Learned estimates of DFT results for real and hypothetical materials (not calculations).

With ML-r2SCAN, we obtain for MgCa5O6 [P-3m1] a hole mass of 1.84 m_e. Calculations on LiK3SiO4 [Cm] with ML-r2SCAN yield a hole mass of 9.5 m_e. Calculations on Pu3PoTe8O24 [P4/mbm] with ML-r²SCAN+U yield a hole mass of 9.2 m_e. With ML-r2SCAN, we obtain for SrGeB2S6 [R-3] a hole mass of 1.27 m_e. Calculations on Y2ScMnV4O16 [P21/c] with ML-r²SCAN+U yield a hole mass of 15.5 m_e. With ML-r2SCAN, we obtain for chromium trioxide [Cmcm] a hole mass of 2.68 m_e. With ML-r²SCAN+rVV10, we obtain for Sr2Hf2O2F10 [C2/m] a hole mass of 15.6 m_e. Calculations on Mg7Mn5Te12 [P3m1] with ML-r²SCAN+U yield a hole mass of 1.27 m_e. Calculations on Pb3MoLa2Rb6O18 [P21] with ML-r2SCAN yield a hole mass of 9.0 m_e. With ML-r²SCAN+rVV10, we obtain for CdHCl3 [P21/m] a hole mass of 2.40 m_e. With ML-r²SCAN+rVV10, we obtain for CuBa5Sb3S2Cl2 [P21/c] a hole mass of 0.75 m_e. With ML-r²SCAN+rVV10, we obtain for Sm10S19 [P42/n] a hole mass of 1.42 m_e. Calculations on YCrNbO7 [P-1] with ML-r²SCAN+rVV10 yield a hole mass of 9.2 m_e. With ML-r2SCAN, we obtain for KCuS3 [P21/c] a hole mass of 2.82 m_e. Calculations on Cu6ZnSiP24 [P-42m] with ML-HSE06 with spin-orbit coupling where it matters, averaged at 300 K, over all directions yield a mean hole mass in HSE06 of 0.51 mₑ. With ML-r2SCAN, we obtain for Ta2NpK2GeN7 [P21] a hole mass of 7.1 m_e. Calculations on Rb2MgCaBr6 [R-3m] with ML-r²SCAN+rVV10 yield a hole mass of 2.07 m_e. Calculations on C5H6AgClN4O6 [P-1] with ML-r²SCAN+rVV10 yield a hole mass of 10.7 m_e. Calculations on GeSb2S4 [R3m] with ML-r²SCAN+rVV10 yield a hole mass of 0.38 m_e. With ML-r²SCAN+rVV10, we obtain for Na2HYBr6 [R3] a hole mass of 5.8 m_e. Calculations on AgLaBaSe3 [Cmcm] with ML-r²SCAN+rVV10 yield a hole mass of 0.98 m_e. With ML-r²SCAN+rVV10, we obtain for Cu6Rb3K9Ge2P4 [Pm] a hole mass of 3.11 m_e. With ML-r2SCAN, we obtain for Y6Pb8OF32 [R-3] a hole mass of 18.1 m_e. With ML-r²SCAN+rVV10, we obtain for CdMgYKSeS3 [R3m] a hole mass of 0.98 m_e.